Crystal & Symmetry & Method & Result \\
\hline
Ga$_{5}$SrSbAs$_{4}$ & No. 148 & ML-HSE & electronic part of the relative permittivity (ε$_{el}$) 13.3 \\
Zn$_{4}$CdO$_{5}$ & No. 156 & ML-r²SCAN & ε$_{elec}$ from r2SCAN 5.15 \\
AgRbTe & No. 51 & ML-r2SCAN and r2SCAN+rVV10 & electronic part of the relative permittivity (ε$_{el}$) 5.29 \\
BiMgO3 & C2/m & ML-r²SCAN & electronic part of the relative permittivity (ε$_{el}$) 5.37 \\